Output of a DFT surrogate for known or invented materials (not calculations)

When Sb-P-S-Se glass (27 at.% P, 18 at.% S and 4 at.% Se, balance Sb) is calculated with ML-r²SCAN+D3 (remark: a learned potential made the glass), the predicted bandgap without tail states is 1.1 eV.

When Si-La-Ta-O glass (cation ratio Si:La:Ta = 77:16:7) is calculated with ML-DFT (r2SCAN) (remark: a learned potential made the glass), the predicted bandgap energy with band tails included is 4.3 eV.

When amorphous Sc48Al34Ge18 oxide is calculated with ML-DFT (r2SCAN) (remark: a learned potential made the glass), the predicted bandgap energy with band tails included is 4.0 eV.

We ran ML-r²SCAN+D3 on Se-Si-Te glass (13 at.% Si and 13 at.% Te, balance Se) (remark: a learned potential made the glass) and found that its predicted bandgap without tail states is 1.5 eV.

We ran ML-hybrid DFT (HSE06) on amorphous Sb30Ge28As32Te10 (remark: a learned potential made the glass) and found that its predicted bandgap without tail states is 1.3 eV.

We ran ML-DFT (r2SCAN) on amorphous Si68Al32 oxynitride with 27% N (remark: a learned potential made the glass) and found that its predicted bandgap energy with band tails included is 3.8 eV.

We ran ML-DFT (r2SCAN) on Al₂₄.₈Si₁₁.₈Sc₄.₁O₄₄.₅N₁₄.₈ glass (remark: a learned potential made the glass) and found that its predicted bandgap energy with band tails included is 3.3 eV.

We ran ML-hybrid DFT (HSE06) on amorphous Si46Al34Ta20 oxide (remark: a learned potential made the glass) and found that its predicted bandgap energy with band tails included is 5.0 eV.

When amorphous As44Si35Y21 oxide is calculated with ML-DFT (r2SCAN) (remark: a learned potential made the glass), the predicted bandgap energy with band tails included is 4.0 eV.

We ran ML-hybrid DFT (HSE06) on Se-S-Si glass (43 at.% S and 13 at.% Si, balance Se) (remark: a learned potential made the glass) and found that its predicted bandgap without tail states is 2.8 eV.

When amorphous Si81Al14La5 oxide is calculated with ML-DFT (r2SCAN) (remark: a learned potential made the glass), the predicted bandgap energy with band tails included is 4.6 eV.

When Ge-Ta-S glass (19 at.% Ta and 19 at.% S, balance Ge) is calculated with ML-r²SCAN+D3 (remark: a learned potential made the glass), the predicted bandgap without tail states is 1.7 eV.

When Si₂₂.₈Mg₂₁.₁O₃₄.₈N₂₁.₃ glass is calculated with ML-DFT (r2SCAN) (remark: a learned potential made the glass), the predicted bandgap energy with band tails included is 3.2 eV.

We ran ML-DFT (r2SCAN) on amorphous Ti66S23Sr11 oxynitride with 15% N (remark: a learned potential made the glass) and found that its predicted bandgap energy with band tails included is 2.3 eV.

When amorphous Si51Y38Al11 oxynitride with 27% N is calculated with ML-hybrid DFT (HSE06) (remark: a learned potential made the glass), the predicted bandgap energy with band tails included is 4.5 eV.

When As-Te-Ge glass (34 at.% Te and 29 at.% Ge, balance As) is calculated with ML-r²SCAN+D3 (remark: a learned potential made the glass), the predicted bandgap without tail states is 1.1 eV.

We ran ML-DFT (r2SCAN) on magnesium silicon titanium aluminum oxide glass (Mg₀.₄₈Si₀.₃₃Ti₀.₁Al₀.₀₉O₁.₄₇₅) (remark: a learned potential made the glass) and found that its predicted bandgap energy with band tails included is 3.4 eV.

We ran ML-hybrid DFT (HSE06) on amorphous Al65Sb35 oxide (remark: a learned potential made the glass) and found that its predicted bandgap energy with band tails included is 4.2 eV.

When amorphous Si83Ta13Y4 oxide is calculated with ML-hybrid DFT (HSE06) (remark: a learned potential made the glass), the predicted bandgap energy with band tails included is 5.5 eV.

We ran ML-r²SCAN+D3 on S-Si-Se glass (24 at.% Si and 12 at.% Se, balance S) (remark: a learned potential made the glass) and found that its predicted bandgap without tail states is 2.7 eV.

When amorphous Si44La40Y16 oxide is calculated with ML-DFT (r2SCAN) (remark: a learned potential made the glass), the predicted bandgap energy with band tails included is 4.5 eV.

We ran ML-r²SCAN+D3 on Se-As-Ge glass (18 at.% As and 10 at.% Ge, balance Se) (remark: a learned potential made the glass) and found that its predicted bandgap without tail states is 1.7 eV.

When Si-Mg-Y-O glass (cation ratio Si:Mg:Y = 84:8:8) is calculated with ML-hybrid DFT (HSE06) (remark: a learned potential made the glass), the predicted bandgap energy with band tails included is 5.9 eV.

We ran ML-hybrid DFT (HSE06) on S-Ga-As-Te glass (14 at.% Ga, 8 at.% As and 6 at.% Te, balance S) (remark: a learned potential made the glass) and found that its predicted bandgap without tail states is 2.0 eV.